Source of all values: a machine-learned model estimating the named method's output, not calculations or measurements. Some random noise has been added.

Here the association energy (energy released on pairing, with all species neutral) for a vacant O site and one B atom in an interstitial position in adjacent positions in the MgO lattice is given by ML-estimated HSE06 as about 4.17 eV.
With the ML-estimated HSE06 functional, the binding energy (cost of moving the two defects far apart, all species neutral) for a single Te atom replacing Ge and the Au_i defect on neighbouring sites in germanium works out to about 1.1 eV.
[ML-estimated HSE06] The interstitial trapping energy for vanadium at an interstitial site trapped by a complex of one vacancy and two Be on adjoining lattice sites in Si (remark: all defects neutral) is 2.6 eV.
Our ML-estimated HSE06 estimate of the complex binding energy (sum of the two neutral formation energies minus that of the neutral pair) for an extra Mn atom between lattice sites and a single Zr atom replacing Ge side by side in germanium is 1.8 eV.
Density functional theory with ML-estimated r2SCAN puts the interface segregation energy (lowest-energy interface site minus semiconductor bulk site) for interstitial Li in the interfacial region of AuCu3 (relaxed from COD 9013496)/Si(001) (remark: an idealized interface) at -0.2 eV.
The table lists the ML-estimated r2SCAN relaxed separation energy per unit area for Mo-ended Mo3Si(001) (A15 structure) covered first with 4.9 atoms/nm² of Ti and then with CoAl(110) (remark: not checked against measurements) as 2.9 J/m².
For reference, the ML-estimated r2SCAN+rVV10 relaxed work of separation for the NiAl(110)/Ni2Si(210) (Co2Si structure) interface after the addition of B at a dose of 9.7e14 cm^-2 (remark: this method has passed no lab check, and failed one on pairs that react) is 3.02 J/m².
The work of separation after relaxation for Li(110) deposited over a sheet density of 1.2e15 B atoms per cm² on Nb-ended NbB2(0001) (aluminium diboride structure) (remark: this method has passed no lab check, and failed one on pairs that react), according to ML-estimated r2SCAN+rVV10, is 2.81 J/m².
For interstitial Na and a single Ti vacancy on neighbouring sites in rutile TiO2 (remark: all defects neutral), we find the ML-estimated HSE06 defect-pair binding energy to be 5.4 eV.
Note that the ML-estimated r2SCAN segregation energy for TaMoN on Si(001) with Se on a host lattice site at the interface (remark: an idealized interface) is -2.3 eV.
Our ML-estimated HSE06 estimate of the pairing energy (isolated neutral defects minus neutral pair, positive if bound) for substitutional Mn on the Ti site paired with one Al atom in an interstitial position at nearest-neighbour distance in anatase TiO2 is about 3.4 eV.
Next is the B_i defect at an interface site in the Ti2Pd/SiGe(001) stack (remark: an idealized interface), where ML-estimated r2SCAN puts the interface segregation energy (referenced to the dopant inside the semiconductor, negative if the best interface site attracts it) at -2.58 eV.
For a system consisting of C at an interstitial site at the plane of contact between Al and Si(111) (remark: an idealized interface), the ML-estimated r2SCAN segregation energy (final minus initial energy as the dopant leaves the semiconductor interior for the best interface site) is -2.73 eV.
For a system consisting of As on the Ge sublattice as a nearest neighbour of an extra Pd atom between lattice sites in rutile GeO2, the ML-estimated HSE06 neutral-pair binding energy is 0.7 eV.
For a system consisting of the ZrAs (relaxed from COD 9008970)/Si(111) interface with an extra vanadium atom between lattice sites (remark: an idealized interface), the ML-estimated r2SCAN dopant segregation energy (positive if the dopant prefers the semiconductor interior to every interface site) is -0.8 eV.
